Machine-learning estimates for materials that may not exist:

Compound & Functional & n-type Schottky barrier height [eV] \\
\hline
Zn(0001) bonded to X1 oxyorthosilicate-type La$_{2}$SiO$_{5}$($\bar{1}$01) & ML-r2SCAN+rVV10 with HSE06 band edges & 2.7 \\
Ag(001) bonded to rock salt-type LiF(110) & ML-r2SCAN+rVV10 with HSE06 band edges & 6.0 \\
La(111) bonded to β-NaFeO2-type LiGaO$_{2}$(010) & ML-r2SCAN+rVV10 with HSE06 band edges & 0.7 \\
Pd(001) bonded to GeO$_{2}$(101) (rutile type) & ML-r2SCAN+rVV10 with HSE06 band edges & 1.0 \\
Cr(110) bonded to A-type sesquioxide-type La$_{2}$O$_{3}$(0001) & ML-r2SCAN+rVV10 with HSE06 band edges & 1.1 \\
K(110) bonded to SnO2-terminated cubic perovskite-type BaSnO$_{3}$(001) & ML-r2SCAN+rVV10 with HSE06 band edges & -0.7 \\
Rh(111) bonded to lithiophosphate-type Li$_{3}$PO$_{4}$(010) & ML-r2SCAN+rVV10 with HSE06 band edges & 4.5 \\
Re(0001) on Li2O(110) (antifluorite structure) & ML-r2SCAN+rVV10 with HSE06 band edges & 3.4 \\
Re(0001) on LaGaO3(010) (orthorhombic perovskite structure) & ML-r2SCAN+rVV10 with HSE06 band edges & 2.5 \\
Os(0001) on AlPO4(10−12) (berlinite structure) & ML-r2SCAN+rVV10 with HSE06 band edges & 3.1 \\
Pt3Sn(111) on KBr(001) (rock salt structure) & ML-r2SCAN+rVV10 with HSE06 band edges & 3.0 \\
Tl(0001) bonded to BaO-terminated cubic perovskite-type BaSnO$_{3}$(001) & ML-r2SCAN+rVV10 with HSE06 band edges & -0.1 \\
Cu$_{3}$Au(111) bonded to fluorite-type SrF$_{2}$(110) & ML-r2SCAN+rVV10 with HSE06 band edges & 4.2 \\
Pb(111) bonded to rock salt-type MgO(110) & ML-r2SCAN+rVV10 with HSE06 band edges & 3.1 \\
Fe(110) on LaInO3(100) (orthorhombic perovskite structure) & ML-r2SCAN+rVV10 with HSE06 band edges & 1.0 \\
Pt3Sn(111) on YVO4(110) (zircon structure) & ML-r2SCAN+rVV10 with HSE06 band edges & 0.6 \\
Mo(110) bonded to zircon-type YVO$_{4}$(110) & ML-r2SCAN+rVV10 with HSE06 band edges & 0.4 \\
Ti(0001) bonded to trigonal boria-type B$_{2}$O$_{3}$(01$\bar{1}$1) & ML-r2SCAN+rVV10 with HSE06 band edges & 3.2 \\
Ta(110) bonded to wurtzite-type AlN(11$\bar{2}$0) & ML-r2SCAN+rVV10 with HSE06 band edges & 2.5 \\
CuZn(110) bonded to C(110) (diamond type) & ML-r2SCAN+rVV10 with HSE06 band edges & 4.2 \\
Cr(110) bonded to M′-fergusonite-type YTaO$_{4}$(010) & ML-r2SCAN+rVV10 with HSE06 band edges & 1.1 \\
CuAu(101) bonded to rock salt-type CaO(001) & ML-r2SCAN+rVV10 with HSE06 band edges & 3.2 \\
Pd(111) on LiGaO2(010) (β-NaFeO2 structure) & ML-r2SCAN+rVV10 with HSE06 band edges & 2.2 \\
Pb(111) bonded to β-YF3-type YF$_{3}$(001) & ML-r2SCAN+rVV10 with HSE06 band edges & 4.2 \\